Estimates, from a fitted model

# ML-estimated bandgap [eV]; ML-estimated atomic volume Ω [Å³]
In2Te0.2Se2.8, 1.59 29.0
LiIn0.05Ga0.95Se2, 3.16 23.1
Rb2SrNb2Se11, 1.48 29.3
Al5Bi3S12, 1.86 22.9
MnCoSbO5, 1.82 11.19
Er2CdS3.97Te0.03, 2.47 24.6
Li2.8Na0.2Sb, 1.54 19.27
RbCu2BiS3, 1.25 23.2
CaMnH9, 2.84 8.33
AlIn4Sb5, 0.55 32.9
Cs0.44Rb0.56Er2Ag3Te5, 1.26 30.6
RbCeCdS3, 2.62 28.3
Rb0.1Na0.9TbS2, 3.64 23.4
Bi2Te2.88S0.12, 0.20 33.4
Tl2InGaSb4, 0.05 32.2
Pb3MgSb2O9, 3.30 13.38
K3AgAsH11O10, 3.73 11.34
Cu0.01Bi2Se0.6S2.4, 0.88 25.9
VIrS, 0.59 14.46
LiEuTaSe4, 1.51 25.2
In2GePbSe6, 1.64 27.3
CsAuBr4, 1.90 35.5
CsSbZnS3, 2.55 28.5
Tl2Se0.97O0.03, 0.51 30.6